Output of a DFT surrogate for possibly hypothetical materials (not simulated directly)

When a C-on-As substitution in monoclinic cobalt diarsenide (in the growth regime where the defect forms most readily) is calculated with ML-r²SCAN with HSE06 band edges (remark: further charges may be stable), the midgap formation energy is 3.46 eV.

When the orthorhombic ScFe6Si2B3O3(010) surface in Pbcn is calculated with ML-r2SCAN, the surface energy per unit area is 1.46 J m-2.

We ran ML-r2SCAN on Zn23.5Si9.8W5.9O60.8 glass (remark: a learned potential made the glass) and found that its dielectric constant κ (static) is 9.9.

When amorphous Zn55Hf34Mg11 oxide is calculated with ML-r²SCAN+rVV10 (remark: a learned potential made the glass), the mass per unit volume is 7.01 g/cm3.

We ran ML-r²SCAN+rVV10 with HSE06 band edges on P-3m1 La2O2S(01-11) on Ibam SiS2(010), fit 2 and found that its E_v(La2O2S) - E_v(SiS2) is 1.37 eV.

When the interface of CdS0.1875Se0.8125 with In0.125Al0.875P, coherently strained to (001)-oriented GaAs is calculated with ML-HSE06 + spin-orbit coupling (remark: this method failed a lab check), the E_v(CdS0.1875Se0.8125) - E_v(In0.125Al0.875P) is 0.04 eV.

We ran ML-HSE06 on As vacancy in RbCdGaAs2 in P-1 (remark: further charges may be stable) and found that its charge-state transition level (0/1+) referenced to the VBM is 0.72 eV.

When La3SbSe3 in R3c is calculated with ML-r2SCAN, the shear modulus is 33.2 GPa.